Q: What does ML-r²SCAN give for orthorhombic BaK5F7 (Cmcm)?
A: The conduction-band effective mass is 0.58 m_e.

Task: estimate the ML-r2SCAN+rVV10 result for hexagonal Y2GeSO7 (P6_3).
Answer: conduction-band effective mass 1.33 m_e

Q: What does ML-r²SCAN give for CaSn3(P2O7)2 (P21/c)?
A: The conduction-band effective mass is 2.17 m_e.

Q: What does ML-r²SCAN give for rhombohedral Zr3Y2Sr5F28 (R-3)?
A: The conduction-band effective mass is 28 m_e.

Task: estimate the ML-r2SCAN+rVV10 result for tetragonal HgCuCsSe2 (I-4m2).
Answer: conduction-band effective mass 0.186 m_e

Task: estimate the ML-r2SCAN+U result for monoclinic C3H7MnNO6 (P2).
Answer: conduction-band effective mass 8.5 m_e

Task: estimate the ML-r2SCAN+rVV10 result for rhombohedral BiHgNa3 (R3m).
Answer: conduction-band effective mass 0.182 m_e

Q: What does ML-r²SCAN give for tetragonal Bi4YGd3As8O32 (I-4m2)?
A: The conduction-band effective mass is 1.09 m_e.

Task: estimate the ML-HSE06 with spin-orbit coupling where it matters, over all directions result for hexagonal MnNd4OSe6 (P6_3mc).
Answer: conduction-band effective mass 1.90 m_e

Q: What does ML-r2SCAN+rVV10 give for triclinic C22H16F6N4O8S2U (P-1)?
A: The conduction-band effective mass is 31 m_e.

Task: estimate the ML-r2SCAN+rVV10 result for monoclinic CdPb2TeO6 (C2/c).
Answer: conduction-band effective mass 0.66 m_e

Task: estimate the ML-r2SCAN+rVV10 result for K3Rb6Y2ScBr18 (Fdd2).
Answer: conduction-band effective mass 22.3 m_e

Q: What does ML-r2SCAN+rVV10 give for KTl7Bi16F56 (P63/m)?
A: The conduction-band effective mass is 2.17 m_e.

Task: estimate the ML-r2SCAN+U result for hexagonal Ta2Te3Mo4O25 (P-6m2).
Answer: conduction-band effective mass 1.73 m_e

Task: estimate the ML-r2SCAN, without spin-orbit coupling, over all directions result for tetragonal Ga2CaC2 (I4/mcm).
Answer: conduction-band effective mass 0.33 m_e

Q: What does ML-r2SCAN+rVV10 give for orthorhombic YTh2Cl5 (Amm2)?
A: The conduction-band effective mass is 1.36 m_e.

Q: What does ML-r2SCAN+rVV10 give for monoclinic Ge14H15PO2S2 (P2_1)?
A: The conduction-band effective mass is 1.41 m_e.

Task: estimate the ML-r²SCAN result for tetragonal Zn2BaBrF5 (P4/nmm).
Answer: conduction-band effective mass 0.43 m_e

Q: What does ML-r2SCAN+rVV10 give for triclinic B16H20N2O8 (P-1)?
A: The conduction-band effective mass is 5.8 m_e.

Task: estimate the ML-r²SCAN result for K2Li3As3O10 (C2/c).
Answer: conduction-band effective mass 0.59 m_e

Q: What does ML-r2SCAN+rVV10 give for Zn4As2Se (P2/m)?
A: The conduction-band effective mass is 0.146 m_e.

Q: What does ML-r2SCAN+U give for monoclinic WCoCs4O7 (C2/m)?
A: The conduction-band effective mass is 27.1 m_e.

Q: What does ML-r2SCAN+rVV10 give for Tl2TiSe3 (Pbam)?
A: The conduction-band effective mass is 1.34 m_e.

Task: estimate the ML-r2SCAN+rVV10 result for monoclinic Ga2InAlMgTe7 (C2/c).
Answer: conduction-band effective mass 0.35 m_e